ML-r²SCAN predicts that Sc2PdIr in I4/mmm has a formation enthalpy of -1.01 eV/atom. ML-r²SCAN predicts that CaTi4In6 in I-42m has a formation enthalpy of -0.27 eV/atom. ML-r²SCAN predicts that Sr2Rh2Zn in Immm has a formation enthalpy of -0.37 eV/atom. ML-r²SCAN predicts that SrSbFe6 in Amm2 has a formation enthalpy of 0.03 eV/atom. ML-r²SCAN predicts that Zr3Ga3C in P-1 has a formation enthalpy of -0.72 eV/atom. ML-r²SCAN predicts that Mg2WRh5B2 in P4/mbm has a formation enthalpy of -0.50 eV/atom. ML-r2SCAN+rVV10 predicts that GaAlHfO5 in P2/m has a formation enthalpy of -3.11 eV/atom. ML-GGA-PBEsol predicts that Rb3SnNb4(PO4)8 in C2/m has a formation enthalpy of -2.39 eV/atom. ML-r²SCAN gives Rb2Na3LiPtO6 in F-43m a formation enthalpy of -1.28 eV/atom. ML-HSE gives Na4CdGe2S7 in Cc a formation enthalpy of -0.91 eV/atom. ML-r²SCAN predicts that Ba5Sn2O9 in C2 has a formation enthalpy of -2.58 eV/atom. ML-r2SCAN+rVV10 gives C18H12MnNO7 in P-3 a formation enthalpy of -0.36 eV/atom.